Approximate values from a learned model for real and hypothetical materials (not first-principles results).

We ran ML-r2SCAN+rVV10 on Mg$_{2}$Sn$_{3}$Hg$_{3}$Se$_{5}$O$_{2}$ (space group P2$_{1}$/m) and found that its plasma energy ħω_p is 1.7 eV. We ran ML-r2SCAN+U on Mg$_{14}$TiVO$_{16}$ (space group Pmmm) and found that its m$_{h}$* is 24 m0. We ran ML-r2SCAN+U on Y$_{2}$O$_{2}$S (space group I4/mmm) and found that its bulk modulus B is 102 GPa. We ran ML-HSE06 on Sr3Gd9Al13Si7O44N4 (space group C2) and found that its estimated bandgap energy is 4.2 eV. When TlBa$_{2}$Nb$_{3}$O$_{10}$ (space group P1) is calculated with ML-r2SCANh, the estimated bandgap energy is 2.6 eV. When hexagonal Ti$_{2}$AlC(0001)/tetragonal Ti$_{3}$Ge(110), fit 4 is calculated with ML-r2SCAN+rVV10 (remark: this method failed a lab check), the work of separation per unit area is 3.8 J/m2. When Mg$_{3}$Fe$_{2}$Si$_{3}$P$_{8}$ (space group P-4) is calculated with ML-r2SCAN, the estimated bandgap energy is 0.4 eV. When the (100) surface of BaCuScS3 (space group Cmcm) is calculated with ML-r2SCAN, the VBM depth below vacuum is 4.1 eV. When Sr$_{15}$GeH$_{54}$ (space group P-1) is calculated with ML-r2SCAN+rVV10, the E$_{form}$ is -0.5 eV atom⁻¹. We ran ML-r2SCAN with HSE06 band edges on a tungsten carbide contact to aluminum nitride (0001) (remark: this method failed a lab check) and found that its n-type Schottky barrier height is 2.6 eV. When NH4TcO4 (space group I41/a) (at 300 K) is calculated with ML-r2SCAN, the monoisotopic lattice thermal conductivity is 1.6 W/(m·K). We ran ML-r2SCAN+rVV10 with HSE06 band edges on the orthorhombic antimony selenide (101)/cubic barium stannate (110) heterojunction and found that its barrier height for holes going from Sb$_{2}$Se$_{3}$ to BaSnO$_{3}$ is 2.1 eV. We ran ML-r2SCAN+U on La4AlSb2ClO8 (space group C2/m) and found that its m$_{h}$* is 0.8 m0. We ran ML-HSE06 on the $\mathrm{Sn_{In}}$ defect in InGaN$_{2}$ (space group Pmc2$_{1}$) (remark: further charges may be stable) and found that its (+/0) level relative to the valence band maximum is 1.6 eV. When Gd2Pb2O5S2 (space group I4/mmm) (at 300 K) is calculated with ML-r2SCAN, the monoisotopic lattice thermal conductivity is 4 W/(m·K). We ran ML-r2SCAN+rVV10 on a two-layer NiPTe$_{3}$ slab (remark: this method failed a lab check) and found that its separation energy per unit area is 0.32 J/m2. When Bi and Tm on each other's sites in Tm5Bi3 (space group Pnma) (charge: 0) is calculated with ML-r2SCAN+rVV10, the close anti-site pair energy is 3.3 eV. When the O-terminated delafossite-structured PdCoO$_{2}$(0001)–zirconium(0001) interface is calculated with ML-r2SCAN+rVV10 (remark: this method failed a lab check), the interface separation energy is 5.9 J/m2. When interstitial Mg in Si (space group Fd-3m) is calculated with ML-r2SCAN with HSE06 band edges (remark: further charges may be stable), the (+/0) level relative to the valence band maximum is 1.0 eV. When amorphous Ag59B34Zr7 oxynitride with 6% N is calculated with ML-r2SCAN+rVV10 (remark: a learned potential made the glass), the density ρ is 5.7 g/cm^3. We ran ML-r2SCAN+rVV10 with HSE06 band edges on O on K's site in K3YBi2Te6 (space group C2/m) (in the growth that favours it most) (remark: further charges may be stable) and found that its formation energy with the Fermi level at midgap is 1.7 eV. We ran ML-r2SCAN on Ca$_{4}$AgRhO$_{6}$ (space group P-3) and found that its G is 56 GPa. When Mg14Al7ZnGa2 (space group Cc) is calculated with ML-r2SCAN, the estimated bandgap energy is 0.0 eV. We ran ML-r2SCAN on CsZnF$_{5}$ (space group C2/m) (remark: without LO-TO splitting) and found that its highest phonon wavenumber at q = 0 (without LO–TO splitting) is 611 1/cm.